ScSi5OsPd in C2/m by ML-r²SCAN => plasma frequency 3.22 eV
Cr3MoO6 in R3, rhombohedral by ML-r²SCAN => bulk modulus 229 GPa
Th3Ta3Cd3Cu2S9 in Fm-3m, cubic, (311) surface by ML-r²SCAN => surface energy 0.73 J/m²
ordered Cs1.2Na0.8Al3 in Ama2, orthorhombic, (110) surface by ML-r2SCAN+rVV10 => work function 2.24 eV
Y2Hf2Zr7Al6Rh7 in Pmmm, orthorhombic by ML-r²SCAN => plasma frequency 2.56 eV
single-layer MoSe2 contacted by Ti2CCl2 by ML-r2SCAN+rVV10 => unrelaxed work of separation 0.29 J/m²
Mg4CdS5 in Cmc21 by ML-r²SCAN => mean lattice thermal conductivity with one isotope of each element at 300 K by the Boltzmann equation in r2SCAN 9.4 W/(m K)
Tl2CuMgCl6 in I4/m, tetragonal by ML-r2SCAN+rVV10 => mean electron effective mass 5.4 electron masses